Rough figures, taken from calculations and perturbed at random.

The table lists the approximate r²SCAN E<sub>m</sub> along [1 0 0] for interstitial Ga diffusion in monoclinic ordered Hf<sub>0.5</sub>Zr<sub>0.5</sub>O<sub>2</sub> (Pc, ordered ferroelectric, +3 charge state) as 2.2 eV.
The approximate HSE result for the E<sub>bind</sub> for neutral pair from neutral constituents (> 0 is attractive) of N on As's site next to Se on As's site in zinc-blende GaAs (F-43m) is 0.54 eV.
This section concerns monoclinic Ba<sub>3</sub>As<sub>14</sub> (001) on top of orthorhombic GeS (100), whose CBO (Ba<sub>3</sub>As<sub>14</sub> relative to GeS) in approximate r2SCAN+rVV10 with HSE06 band edges is about -1.99 eV.
Our approximate r2SCAN+rVV10 with HSE06 band edges estimate of the CBO (SrBr<sub>2</sub> relative to BaSe<sub>3</sub>) for α-SrBr<sub>2</sub> (110) on top of tetragonal BaSe<sub>3</sub> (101) is about 2.10 eV.
Going by approximate r²SCAN, the upper limit on E<sub>mig</sub> for 3D diffusion for Mg migration by the vacancy mechanism in GaN (P63mc, wurtzite, on Ga's site, paired with a vacancy of Ga, charge -4) (remark: The guest and the vacancy have formal charges of one sign, so they may repel, and be kept together only by the definition) should be about 2.97 eV.
Q: What is the approximate HSE maximum saddle-point energy of jumps in which the solute moves for N migration by the vacancy mechanism in WS2 (P63/mmc, bulk 2H, on S's site, paired with a vacancy of S, charge -1)? A: 3.3 eV.
What does approximate r²SCAN give for the energy of segregation to the interface from within In<sub>0.25</sub>Ga<sub>0.75</sub>N of Be in place of Ga or In at the interface of In0.25Ga0.75N on GaN(0001) (2.85×10¹⁴ per cm²)? about 0.18 eV.
Based on approximate r²SCAN, the energy of the lowest-lying structure found with net charge -2 and pair distance 4.91 Å, referenced to the closest pair for the V<sub>O</sub>–V<sub>Zr</sub> center in m-zirconia is estimated at 1.69 eV.
Going by approximate HSE, the E<sub>m</sub> along [0 0 1] for Sn migration by the interstitial mechanism in HfO2 (Pca21, polar orthorhombic, charge +4) (remark: r2SCAN's barrier changed by +0.41 eV from the smaller supercell to the larger, so it may not be converged in the cell's size) should be about 2.59 eV.
Applied to H_i at the AlN/GaN(0001) heterointerface (incorporated dose: 2.85x10^14 at/cm2), approximate r²SCAN gives the E<sub>rel</sub> of an interstitial in the GaN interior vs. the main interface site as -0.01 eV.
We report the approximate LDA (VASP) per-defect segregation energy for the Co Σ3(111) GB with N substituting for Co at the tight site in a 4× supercell as about 1.89 eV.
Property: E<sub>m</sub> along [0 1 0]; system: interstitial La diffusion in monoclinic gallium oxide (C2/m, β-phase, +3 charge state) (remark: r2SCAN's barrier changed by +0.32 eV from the smaller supercell to the larger, so it may not be converged in the cell's size; In r2SCAN a form with the displaced host atom further from the guest, or the host further rearranged, lies up to 0.8 eV below the lowest compact form; The r2SCAN search in 90 sites also met a path whose top is at only about 1.1 eV); approximate HSE value: 2.31 eV.
Q: What is the approximate r2SCAN (Ansatz, on a learned potential's structure, mesh ang: 32) per-defect segregation energy for a Σ5(310) CSL boundary in Mo decorated with S at interstice no. 1? A: about -2.8 eV.
